Formula, Symmetry, System, Method, Remark, Result
AgTi2Sn2, "I4/mmm, tetragonal", (101) face, an ML model of the study of adsorption in HSE06 (starting from r2SCAN's structures), -, E_ads(F) from HSE06 -1.89 eV
In5Ag2Ca, "Immm, orthorhombic", -, ML-r²SCAN, -, plasma energy ħω_p 5.25 eV
single-layer gallium(II) sulfide on a scandium(10-10) electrode, -, -, ML-r2SCAN+rVV10 with HSE06 band edges, this method failed a lab check, n-type Schottky barrier height 1.69 eV
CoCrO4H2, P-3m1, (01-15) surface, ML-r2SCAN+rVV10, -, VBM depth below vacuum 4.38 eV
diruthenium phosphide contact on indium phosphide (100), -, -, ML-r2SCAN with HSE06 band edges, this method failed a lab check, n-type Schottky barrier height 0.33 eV
K2ZrSe3, Cmc21, interstitial H, ML-DD-RSH-CAM, further charges may be stable, (+/0) level relative to the valence band maximum 2.19 eV
Na2In7, P-3m1, (10-10) surface, ML-r²SCAN, -, WF 3.42 eV
non-crystalline Sr0.59Ge0.28In0.13O1.34, -, -, ML-r²SCAN, a learned potential made the glass, zero-frequency dielectric constant 12.3